README: all listed values are machine-learned estimates of what the stated method would give and should not be cited as calculations or measurements. Some random noise has been added.

For the complex formed by a Hf self-interstitial and an interstitial Ti atom in hafnon (hafnium(IV) silicate), the surrogate hybrid DFT (HSE06) Eb (neutral pair from neutral constituents, energy released on pairing) is about 0.0 eV.
Surrogate hybrid DFT (HSE06) | Mn on In's site next to interstitial B in bixbyite In2O3 (Ia-3) | complex binding energy (neutral pair from neutral constituents, isolated defects minus complex) | 0.61 eV
With exchange and correlation described by surrogate hybrid DFT (HSE06), the binding energy Eb for neutral defects (energy released on pairing) for a defect pair of vanadium in an interstitial position and Mn in an interstitial position in calcium difluoride (CaF₂) (Fm-3m, cubic) is about 1.0 eV.
In the surrogate hybrid DFT (HSE06) description of the Cu-H pair (Cu_Zn–H_Se) in zinc-blende ZnSe (F4̄3m, No. 216), the binding energy (positive if they attract) (between neutral defects) is 1.2 eV.
Question: For Ba on Ga's site next to Sb on As's site in zinc-blende GaAs (F-43m), what is the association energy (neutral defects, positive means attraction) in surrogate hybrid DFT (HSE06)? Answer: 0.1 eV.
